Predictions of a model fitted to DFT for materials that may not exist (not calculations).

At the ML-r2SCAN+rVV10 with HSE06 band edges level, Be2C(111)/BeO(0001)A shows a valence band discontinuity ΔEv (positive if higher in Be2C) of 5.02 eV.